Ti2Hf4VW11 in P1, triclinic
functional: ML-r²SCAN
G-modulus: 81 GPa

BaSrP6O17 in Pm
functional: ML-r²SCAN
G-modulus: 25.6 GPa